triclinic Y$_{16}$Mg$_9$Ni$_4$Ag$_3$ (P-1, triclinic); ML-r2SCAN; energy of formation: -0.2 eV/atom
monoclinic Sc$_7$Te$_4$Mo$_7$Pd$_4$ (C2, monoclinic); ML-r2SCAN; energy of formation: -0.6 eV/atom